- Mg₂Zn₄Ga₂SnCl₂₀ (space group P2₁/m): ML-r2SCAN+rVV10 B_0 15.8 GPa
- monolayer SnS2 on MoSi2(110): ML-r2SCAN+rVV10 with HSE06 band edges (remark: this method failed a lab check) n-type SBH 0.32 eV